Compound; Space group; Functional; Remark; Result
Ca2RhGe2; C2/m; ML-r2SCAN; -; reflectance (633 nm) 44.4 %
amorphous Y87Hf13 oxide; -; ML-r²SCAN with HSE06's shift; "a learned potential made the glass; this method failed a lab check"; refractive index at 633 nm 1.999